Surrogate-model predictions

cubic GaP (110)/ReO3-type ScF3 (110)
functional: surrogate r2SCAN+rVV10
work of separation: 0.93 J/m²

orthorhombic PtSi (011)/B2 NdHg (110)
functional: surrogate r2SCAN+rVV10
work of separation: 2.39 J/m²